The numbers that follow are not calculations or measurements: all are machine-learned estimates of what the specified method would give. Some random noise has been added.

Estimated HSE06 interstitial binding energy (relative to the existing neutral cluster and a distant neutral interstitial, positive if bound) for one Fe atom in an interstitial position trapped by a vacant site bordered by one In in substitutional positions in Ge: 2.4 eV.
In this work, the work of separation (relaxed, with the impurity staying on whichever surface gives the lower energy) for an overlayer of Pt(001) on In2O3(0001) (corundum structure) with H impurities at 3.2e14 cm⁻² at the buried interface (remark: not checked against measurements) at the estimated r2SCAN level is about 0.9 J/m2.
Evaluating the defect-pair binding energy (all species neutral, positive for attraction) for a pair of adjacent defects in SiGe (F-43m) comprising the Sb_Si substitutional defect and one W atom in place of a host Ge atom with estimated HSE06 gives about 1.36 eV.
The estimated HSE06 prediction for the capture energy (drop in energy on adding one neutral interstitial to the neutral cluster) of interstitial N attached to a vacancy whose nearest neighbours include two P in germanium is 2.00 eV.
The short answer is that the estimated r2SCAN segregation energy (best interface site versus semiconductor bulk, negative values favour pile-up) for Pt at an interstitial site at the Ge(001) face beneath a layer of Yb3Si5 (AlB2 type with ordered vacancies) (remark: an idealized interface) is -1.39 eV.
